ML estimates.

crystal, functional, remark, result
β-Al0.25In0.25Ga1.5O3/β-Al1.25Ga0.75O3 heterojunction on β-Al0.5Ga1.5O3(010), an ML model of a dielectric-dependent hybrid + spin-orbit coupling, this method failed a lab check, CBO (β-Al1.25Ga0.75O3 − β-Al0.25In0.25Ga1.5O3) 1.37 eV
Sr0.5Pb0.5Zr0.25Ti0.75O3/AgTaO3 heterojunction on SrTiO3(001), an ML model of a dielectric-dependent hybrid + spin-orbit coupling, this method failed a lab check, CBO (AgTaO3 − Sr0.5Pb0.5Zr0.25Ti0.75O3) 0.18 eV
β-Al0.75Ga1.25O3/β-Al0.75In0.25GaO3 heterojunction on β-Al0.25Ga1.75O3(−201), an ML model of a dielectric-dependent hybrid + spin-orbit coupling, this method failed a lab check, CBO (β-Al0.75In0.25GaO3 − β-Al0.75Ga1.25O3) -0.07 eV
Sr0.5Pb0.5ZrO3/PbZrO3 on Y0.5Bi0.5Ga0.75Lu0.25O3(001), an ML model of a dielectric-dependent hybrid + spin-orbit coupling, this method failed a lab check, CBO (PbZrO3 − Sr0.5Pb0.5ZrO3) -0.87 eV
KTa0.75Sb0.25O3/NaNbO3 heterojunction on La0.5Bi0.5GaO3(001), an ML model of a dielectric-dependent hybrid + spin-orbit coupling, this method failed a lab check, CBO (NaNbO3 − KTa0.75Sb0.25O3) -0.56 eV
KTa0.25Nb0.75O3/KTa0.75Nb0.25O3 heterojunction on LaAl0.25Sc0.75O3(001), an ML model of a dielectric-dependent hybrid + spin-orbit coupling, this method failed a lab check, CBO (KTa0.75Nb0.25O3 − KTa0.25Nb0.75O3) 0.33 eV
β-In0.25Ga1.75O3/β-In0.5Ga1.5O3 heterojunction on β-Al0.25Ga1.75O3(−201), an ML model of a dielectric-dependent hybrid + spin-orbit coupling, this method failed a lab check, CBO (β-In0.5Ga1.5O3 − β-In0.25Ga1.75O3) -0.14 eV
β-Al0.25In0.5Ga1.25O3/β-Ga2O3 on β-Al0.5In0.5GaO3(010), an ML model of a dielectric-dependent hybrid + spin-orbit coupling, this method failed a lab check, CBO (β-Ga2O3 − β-Al0.25In0.5Ga1.25O3) 0.17 eV
La0.5Y0.5Al0.25Sc0.75O3/LaSc0.75Y0.25O3 heterojunction on SrTiO3(001), an ML model of a dielectric-dependent hybrid + spin-orbit coupling, this method failed a lab check, CBO (LaSc0.75Y0.25O3 − La0.5Y0.5Al0.25Sc0.75O3) -0.06 eV
β-Al1.25In0.25Ga0.5O3/β-Al1.25In0.5Ga0.25O3 heterojunction on β-AlIn0.5Ga0.5O3(−201), an ML model of a dielectric-dependent hybrid + spin-orbit coupling, this method failed a lab check, CBO (β-Al1.25In0.5Ga0.25O3 − β-Al1.25In0.25Ga0.5O3) -0.06 eV
PbTiO3/KNbO3 heterojunction on K0.5Ag0.5NbO3(001), an ML model of a dielectric-dependent hybrid + spin-orbit coupling, this method failed a lab check, CBO (KNbO3 − PbTiO3) -0.49 eV
β-Al0.75In0.5Ga0.75O3/β-Al1.25Ga0.75O3 heterojunction on β-Ga2O3(−201), an ML model of a dielectric-dependent hybrid + spin-orbit coupling, this method failed a lab check, CBO (β-Al1.25Ga0.75O3 − β-Al0.75In0.5Ga0.75O3) 0.83 eV
β-Al0.75In0.25GaO3/β-Al0.75Ga1.25O3 on β-Al0.5Ga1.5O3(010), an ML model of a dielectric-dependent hybrid + spin-orbit coupling, this method failed a lab check, CBO (β-Al0.75Ga1.25O3 − β-Al0.75In0.25GaO3) 0.30 eV
PbZr0.5Ti0.5O3/CaZrO3 on KTaO3(001), an ML model of a dielectric-dependent hybrid + spin-orbit coupling, this method failed a lab check, CBO (CaZrO3 − PbZr0.5Ti0.5O3) 1.68 eV
La0.5Bi0.5InO3/Ba0.5Ca0.5Sn0.75Ti0.25O3 heterojunction on SrSnO3(001), an ML model of a dielectric-dependent hybrid + spin-orbit coupling, this method failed a lab check, CBO (Ba0.5Ca0.5Sn0.75Ti0.25O3 − La0.5Bi0.5InO3) -0.42 eV
KTa0.75Nb0.25O3/LaAl0.25Sc0.75O3 on PrScO3(001), an ML model of a dielectric-dependent hybrid + spin-orbit coupling, this method failed a lab check, CBO (LaAl0.25Sc0.75O3 − KTa0.75Nb0.25O3) 2.83 eV
NaNb0.25Sb0.75O3/PbTiO3 heterojunction on SrTiO3(001), an ML model of a dielectric-dependent hybrid + spin-orbit coupling, this method failed a lab check, CBO (PbTiO3 − NaNb0.25Sb0.75O3) -0.03 eV
BiSc0.5In0.5O3/BiScO3 heterojunction on YLuO3(001), an ML model of a dielectric-dependent hybrid + spin-orbit coupling, this method failed a lab check, CBO (BiScO3 − BiSc0.5In0.5O3) -0.05 eV
β-AlIn0.25Ga0.75O3/β-Al1.5In0.25Ga0.25O3 on β-Ga2O3(010), an ML model of a dielectric-dependent hybrid + spin-orbit coupling, this method failed a lab check, CBO (β-Al1.5In0.25Ga0.25O3 − β-AlIn0.25Ga0.75O3) 0.35 eV
SrZr0.75Hf0.25O3/KTaO3 on PrScO3(001), an ML model of a dielectric-dependent hybrid + spin-orbit coupling, this method failed a lab check, CBO (KTaO3 − SrZr0.75Hf0.25O3) -1.95 eV
PbGeO3/KTa0.25Sb0.75O3 heterojunction on Ba0.5Sr0.5TiO3(001), an ML model of a dielectric-dependent hybrid + spin-orbit coupling, this method failed a lab check, CBO (KTa0.25Sb0.75O3 − PbGeO3) 1.18 eV
NaTaO3/SrZrO3 heterojunction on Ba0.5Sr0.5Zr0.75Sn0.25O3(001), an ML model of a dielectric-dependent hybrid + spin-orbit coupling, this method failed a lab check, CBO (SrZrO3 − NaTaO3) 1.56 eV
KNbO3/Ba0.5Pb0.5Zr0.5Sn0.5O3 heterojunction on LaGa0.5Y0.5O3(001), an ML model of a dielectric-dependent hybrid + spin-orbit coupling, this method failed a lab check, CBO (Ba0.5Pb0.5Zr0.5Sn0.5O3 − KNbO3) 1.82 eV
β-Al0.25In0.25Ga1.5O3/β-In0.5Ga1.5O3 heterojunction on β-Ga2O3(010), an ML model of a dielectric-dependent hybrid + spin-orbit coupling, this method failed a lab check, CBO (β-In0.5Ga1.5O3 − β-Al0.25In0.25Ga1.5O3) -0.49 eV